Estimated by a model fitted to DFT

IGZO [P2/m], magnesium atom occupying a gallium lattice site next to a titanium atom occupying a zinc lattice site, an ordered alloy / surrogate HSE / complex binding energy for Mg_Ga^- + Ti_Zn^2+ ⇌ (Mg_Ga-Ti_Zn)^+ (> 0 is attractive) 0.77 eV